Estimates, from a fitted model

For each compound: ML-estimated enthalpy of formation [eV per atom]; ML-estimated atomic volume [Å³]; ML-estimated melting point [kelvin]; ML-estimated Debye temperature θ_D [kelvin]
Yb6Nb3Bi2 | -0.39, 26.6, 1344, 167
Tl4Ni3Cl10 | -1.06, 24.3, 813, 167
Cu1.8Se0.9Cl0.1 (Fm-3m) | -0.23, 17.08, 1198, 193
Gd4Ge2MoO12 | -3.01, 12.76, 1839, 395
Cl2O4 | 0.02, 17.34, 222, 190
Sm2O2Br | -3.46, 19.46, 1995, 267
Ca3B2S6 | -1.53, 21.5, 1221, 342
PdNi2 | -0.03, 12.32, 1625, 372
S7I5 | -0.01, 32.3, 411, 127
SrGd6Se4O6 | -3.26, 18.80, 2166, 301
H3WNO3 | -1.21, 11.13, 633, 270
Ba1.5Sr0.5C2.566 | -0.18, 23.8, 1354, 202
Eu2Ca3H10 (C2/m) | -0.66, 13.17, 1109, 399
YIO | -3.02, 24.0, 1705, 223
SrAl2S4 | -1.74, 23.3, 1545, 337
Ta2CoC | -0.44, 13.00, 2280, 347